compound	symmetry	functional	hole mass (along c) [m_e]
Ca3Bi5C2O15	P2/c, No. 13	ML-r²SCAN	2.29